monoclinic Y5O4F7 (C2, #5), hafnium substitutional on yttrium, growth conditions giving the lowest defect formation energy
functional: ML-r2SCAN with HSE06 band edges
remark: further charges may be stable
formation energy with the Fermi level at midgap: -0.95 eV

tetragonal ordered Cd0.8Zn0.2Se (I-4m2, #119), lithium substitutional on zinc, growth conditions giving the lowest defect formation energy
functional: ML-r2SCAN with HSE06 band edges
remark: further charges may be stable
formation energy with the Fermi level at midgap: 0.21 eV

monoclinic RbBS3 (P21/c, #14), fluorine substitutional on sulfur, growth conditions giving the lowest defect formation energy
functional: ML-r2SCAN with HSE06 band edges
remark: further charges may be stable
formation energy with the Fermi level at midgap: 1.15 eV

Bi4As2Se3 (P-3m1), interstitial O
functional: an ML model of the study of a defect (r2SCAN+rVV10, against HSE06's band edges)
remark: further charges may be stable
formation energy of the defect with the Fermi level at mid-gap, under growth conditions that favour it: 1.14 eV

rhombohedral Cu6Zn3Sb4S12 (R3, #146), antisite zinc on the antimony sublattice, growth conditions giving the lowest defect formation energy
functional: ML-r2SCAN with HSE06 band edges
remark: further charges may be stable
formation energy with the Fermi level at midgap: 0.67 eV

rhombohedral ordered Cd0.8Zn0.2Te (R3m, #160), vanadium substitutional on cadmium, growth conditions giving the lowest defect formation energy
functional: ML-r2SCAN+rVV10 with HSE06 band edges
remark: further charges may be stable
formation energy with the Fermi level at midgap: 1.15 eV

tetragonal ordered In0.5Al0.5P (I-42d, #122), antisite indium on the aluminum sublattice, growth conditions giving the lowest defect formation energy
functional: ML-r2SCAN with HSE06 band edges
remark: further charges may be stable
formation energy with the Fermi level at midgap: 0.07 eV

monoclinic As2O5Te (C2/c, #15), germanium substitutional on arsenic
functional: an ML model of the study of a defect (r2SCAN+rVV10, against HSE06's band edges)
remark: further charges may be stable
formation energy of the defect with the Fermi level at mid-gap, under growth conditions that favour it: 1.47 eV

triclinic Rb2Li6Sn2Pb3O9 (P-1, #2), nitrogen substitutional on oxygen
functional: an ML model of the study of a defect (r2SCAN, against HSE06's band edges)
remark: further charges may be stable
formation energy of the defect with the Fermi level at mid-gap, under growth conditions that favour it: 2.60 eV

monoclinic RaIn4Te7 (Pc, #7), magnesium substitutional on indium, growth conditions giving the lowest defect formation energy
functional: ML-r2SCAN+rVV10 with HSE06 band edges
remark: further charges may be stable
formation energy with the Fermi level at midgap: 0.40 eV

monoclinic CaBi2O4 (C2/c, #15), antisite bismuth on the calcium sublattice, growth conditions giving the lowest defect formation energy
functional: ML-r2SCAN with HSE06 band edges
remark: further charges may be stable
formation energy with the Fermi level at midgap: -0.44 eV

monoclinic Cu2CdSnTe3S (Cm, #8), sulfur vacancy, growth conditions giving the lowest defect formation energy
functional: ML-r2SCAN with HSE06 band edges
remark: further charges may be stable
formation energy with the Fermi level at midgap: 1.24 eV

cubic Ac2MgSe4 (Fd-3m, #227), selenium self-interstitial, growth conditions giving the lowest defect formation energy
functional: ML-r2SCAN+rVV10 with HSE06 band edges
remark: further charges may be stable
formation energy with the Fermi level at midgap: 0.93 eV

triclinic W7Se22 (P1, #1), selenium vacancy, growth conditions giving the lowest defect formation energy
functional: ML-r2SCAN+rVV10 with HSE06 band edges
remark: further charges may be stable
formation energy with the Fermi level at midgap: 1.28 eV

rhombohedral zirconium disulfide (ZrS2) (R-3m, #166), niobium substitutional on zirconium, growth conditions giving the lowest defect formation energy
functional: ML-r2SCAN+rVV10 with HSE06 band edges
remark: further charges may be stable
formation energy with the Fermi level at midgap: 0.53 eV

MgNi3O4 (P-1), Ni on Mg's site, in the growth that favours it most
functional: ML-r2SCAN with HSE06 band edges
remark: further charges may be stable
formation energy with the Fermi level at midgap: 0.01 eV

triclinic ordered Sb2Se0.75S2.25 (P-1, #2), europium substitutional on antimony, growth conditions giving the lowest defect formation energy
functional: ML-r2SCAN+rVV10 with HSE06 band edges
remark: further charges may be stable
formation energy with the Fermi level at midgap: 0.43 eV

monoclinic LuY3O6 (C2, #5), chlorine substitutional on oxygen, growth conditions giving the lowest defect formation energy
functional: ML-r2SCAN with HSE06 band edges
remark: further charges may be stable
formation energy with the Fermi level at midgap: 0.04 eV

rhombohedral ZnAlAsSe (R3m, #160), interstitial silicon, growth conditions giving the lowest defect formation energy
functional: ML-r2SCAN with HSE06 band edges
remark: further charges may be stable
formation energy with the Fermi level at midgap: 3.84 eV

tetragonal SbAlAs2 (I-42d, #122), antimony vacancy, growth conditions giving the lowest defect formation energy
functional: ML-r2SCAN+rVV10 with HSE06 band edges
remark: further charges may be stable
formation energy with the Fermi level at midgap: 1.21 eV

Cu2In2Se3S (C2), F on S's site, in the growth that favours it most
functional: ML-r2SCAN with HSE06 band edges
remark: further charges may be stable
formation energy with the Fermi level at midgap: 0.98 eV

monoclinic Zn3TeS2 (Cc, #9), nitrogen substitutional on tellurium, growth conditions giving the lowest defect formation energy
functional: ML-r2SCAN with HSE06 band edges
remark: further charges may be stable
formation energy with the Fermi level at midgap: 1.66 eV

triclinic ordered VSe0.9375S0.0625 (P-1, #2), zinc substitutional on vanadium, growth conditions giving the lowest defect formation energy
functional: ML-r2SCAN with HSE06 band edges
remark: further charges may be stable
formation energy with the Fermi level at midgap: 0.81 eV

triclinic Rb4Np2(P2S6)3 (P-1, #2), neptunium vacancy, growth conditions giving the lowest defect formation energy
functional: ML-r2SCAN+rVV10 with HSE06 band edges
remark: further charges may be stable
formation energy with the Fermi level at midgap: 0.66 eV

cubic HgRh2Se4 (Fd-3m, #227), nitrogen substitutional on selenium, growth conditions giving the lowest defect formation energy
functional: ML-r2SCAN with HSE06 band edges
remark: further charges may be stable
formation energy with the Fermi level at midgap: 3.82 eV

rhombohedral ordered In0.5Ga0.5P (R3m, #160), silicon substitutional on gallium, growth conditions giving the lowest defect formation energy
functional: ML-r2SCAN with HSE06 band edges
remark: further charges may be stable
formation energy with the Fermi level at midgap: 0.16 eV

cubic ordered In0.75Ga1.25O3 (Ia-3d, #230), interstitial chlorine
functional: an ML model of the study of a defect (r2SCAN, against HSE06's band edges)
remark: further charges may be stable
formation energy of the defect with the Fermi level at mid-gap, under growth conditions that favour it: 5.19 eV

monoclinic Ba3Zn2O5 (C2/m, #12), fluorine substitutional on oxygen, growth conditions giving the lowest defect formation energy
functional: ML-r2SCAN with HSE06 band edges
remark: further charges may be stable
formation energy with the Fermi level at midgap: 0.18 eV

tetragonal K9Hg5TlTe5 (I-4, #82), vanadium substitutional on mercury, growth conditions giving the lowest defect formation energy
functional: ML-r2SCAN with HSE06 band edges
remark: further charges may be stable
formation energy with the Fermi level at midgap: 1.57 eV

triclinic BaSrCaWO6 (P-1, #2), niobium substitutional on tungsten, growth conditions giving the lowest defect formation energy
functional: ML-r2SCAN with HSE06 band edges
remark: further charges may be stable
formation energy with the Fermi level at midgap: 0.31 eV

tetragonal Ca4Sb2O (I4/mmm, #139), vanadium substitutional on calcium, growth conditions giving the lowest defect formation energy
functional: ML-r2SCAN+rVV10 with HSE06 band edges
remark: further charges may be stable
formation energy with the Fermi level at midgap: 0.94 eV

Cd4Te3Se (R3m), V on Cd's site, in the growth that favours it most
functional: ML-r2SCAN+rVV10 with HSE06 band edges
remark: further charges may be stable
formation energy with the Fermi level at midgap: 1.22 eV